Estimates, from a fitted model

# ML-estimated melting point T_m [K]; ML-estimated bulk modulus B [GPa]; ML-estimated linear thermal expansion coefficient [ppm/°C]; ML-estimated enthalpy of formation [eV atom⁻¹]
Yb7Pb2 is 1300 30.3 20.9 -0.45
NiGe₂O₅ is 1800 173 8.2 -1.80
LiClO3 is 500 27.4 44.1 -0.78
AsK3S3 is 870 17.6 31.9 -1.12
cesium tantalum sulfide (Cs₆Ta₄S₂₅) is 950 15.7 26.3 -0.94
Al₃Se₃I is 1100 22.0 17.4 -0.91
thallium ruthenium chloride (Tl₃RuCl₆) is 640 19.9 26.8 -0.98
I₃N is 310 8.4 40.2 0.35
sodium lanthanum chloride (Na₃LaCl₆) is 850 22.4 30.9 -2.35
Tl₂Sn₃As₂S₁₀ is 790 20.7 15.9 -0.40
monoclinic CrTe₁.₅₉Se₀.₀₁ (C2/m) is 1200 44.0 12.0 -0.38
thallium gallium telluride (Tl₃GaTe₆) is 710 23.1 20.5 -0.27